Predictions of a model fitted to DFT for possibly hypothetical materials

[ML-DFT-r2SCAN] Gd6B6Mo4O27(100) surface in Pnma, #62: ionization energy = 4.57 eV
[ML-r2SCAN+rVV10] Mg26ZnO27(100) surface in Fm-3m, #225: ionization energy = 5.11 eV
[ML-DFT-r2SCAN] LuGa(AlO3)2(10-14) surface in R-3, #148: ionization energy = 6.64 eV
[ML-DFT-r2SCAN] ScSi3C3N(11-20) surface in R3m, #160: ionization energy = 4.76 eV
[ML-DFT-r2SCAN] Rb3NaTe2 in Ibam, (011) surface: ionization energy = 3.42 eV
[ML-r2SCAN+rVV10] Ba3InAs3 in Pnma, (120) surface: ionization energy = 2.84 eV
[ML-DFT-r2SCAN] TiS2(10-11) surface in P-3m1, #164: ionization energy = 6.17 eV
[ML-DFT-r2SCAN] Na2Cd12S15(101) surface in P1, #1: ionization energy = 5.52 eV
[ML-DFT-r2SCAN] MgBe5N4 in Pmmn, (121) surface: ionization energy = 4.27 eV
[ML-r2SCAN+rVV10] Cs2NdCl5(001) surface in Pnma, #62 (remark: 4f levels left out): ionization energy = 6.51 eV
[ML-DFT-r2SCAN] GaAl2GeSiAs3 in R3m, (11-20) surface: ionization energy = 5.20 eV
[ML-r2SCAN+rVV10] RbRhSe2(0001) surface in R-3m, #166: ionization energy = 1.44 eV
[ML-r2SCAN+U] ZnSr4O5 in I4/m, (001) surface: ionization energy = 3.87 eV
[ML-DFT-r2SCAN] CaSiAs2S6(001) surface in P1, #1: ionization energy = 6.21 eV
[ML-DFT-r2SCAN] KTe2P3O14(011) surface in Pbcn, #60: ionization energy = 7.47 eV
[ML-DFT-r2SCAN] Ni6O5H2(21-31) surface in R-3, #148: ionization energy = 4.27 eV
[ML-DFT-r2SCAN] MgZn2O3(011) surface in P21, #4: ionization energy = 5.96 eV
[ML-DFT-r2SCAN] KBaBi(100) surface in F-43m, #216: ionization energy = 2.85 eV
[ML-DFT-r2SCAN] Ba4PoO6(10-17) surface in R-3c, #167: ionization energy = 2.91 eV
[ML-DFT-r2SCAN] La2LuV3O12(101) surface in C2/c, #15: ionization energy = 7.15 eV
[ML-DFT-r2SCAN] α-KAlH4(110) surface: ionization energy = 6.60 eV
[ML-r2SCAN+rVV10] SrCaBr4(010) surface in P2/c, #13: ionization energy = 7.25 eV
[ML-DFT-r2SCAN] Sn2Ge4Ru3I18(101) surface in Pnma, #62: ionization energy = 5.40 eV
[ML-r2SCAN+rVV10] BaCl2 in Pca21, (001) surface: ionization energy = 6.87 eV
[ML-DFT-r2SCAN] Ba2Zn3Se5 in I-4m2, (101) surface: ionization energy = 5.10 eV
[ML-DFT-r2SCAN] Cd7Ag6Hg3Te6I14(110) surface in Cmc21, #36: ionization energy = 5.78 eV
[ML-r2SCAN+rVV10] NaCd2TlS4 in R32, (10-11) surface: ionization energy = 5.58 eV
[ML-r2SCAN+rVV10] Ca3SO6(112) surface in P21/c, #14: ionization energy = 5.77 eV
[ML-DFT-r2SCAN] CdBeTe2(010) surface in Pmc21, #26: ionization energy = 5.33 eV
[ML-DFT-r2SCAN] LiB2C5N(001) surface in Pnma, #62: ionization energy = 3.98 eV
[ML-DFT-r2SCAN] Tm2W3O12(100) surface in Pba2, #32 (remark: 4f levels left out): ionization energy = 8.23 eV
[ML-DFT-r2SCAN] InPbO3(01-12) surface in R32, #155: ionization energy = 5.48 eV